Machine-learning estimates (not calculations):

ML-DFT (r2SCAN) gives amorphous Al₀.₆₃Si₀.₂₄B₀.₁₃O₁.₆₂ (remark: a learned potential made the glass) a static dielectric constant of 6.5.

ML-DFT (r2SCAN) predicts that YNbGe in P4/nmm has a shear modulus of 53 GPa.

ML-DFT (r2SCAN) gives Ba₅Mg₂Zr₃Sn₃Rh₂ in P2₁ an electronic permittivity of 16.

ML-r²SCAN+rVV10 predicts that Hf₂Mg₁₀ZnN₁₀ in P4̄ has an estimated band gap of 2.0 eV.

ML-r²SCAN with HSE06's shift predicts that non-crystalline Si-Ge-Se-Te (21 at.% Ge, 17 at.% Se and 14 at.% Te, balance Si) (remark: a learned potential made the glass; this method failed a lab check) has an estimated Tauc gap of 1.0 eV.

ML-hybrid DFT (HSE06) predicts that AuAsAt in P-1 has an electronic permittivity of 11.

ML-r²SCAN+rVV10 gives amorphous lead lanthanum oxynitride (Pb₀.₅₃La₀.₄₇O₁.₀₄₂N₀.₁₂₉) (remark: a learned potential made the glass) a Young's modulus of 43 GPa.

ML-HSE06 with spin–orbit coupling gives the In₀.₁₂₅Al₀.₄₃₇₅Ga₀.₄₃₇₅Sb–In₀.₆₂₅Ga₀.₃₇₅As₀.₅₆₂₅Sb₀.₄₃₇₅ heterointerface (substrate: GaSb(001)) (remark: this method failed a lab check) a hole barrier from the first layer into the second of 0.1 eV.

ML-DFT (r2SCAN) gives the Al host with I solute at T = 550 K a free energy of segregation to grain boundaries of -1.8 eV.

ML-r²SCAN+U gives SrMn₃ZnFe₃O₈ in P1 a hole mass of 9 m_e.

ML-DFT (PBEsol) gives Zr₃Zn₂N in P6̄2m a shear modulus of 64 GPa.

ML-DFT (r2SCAN) predicts that Mg₂Ge in Fm3̄m has an electronic permittivity by r2SCAN of 13.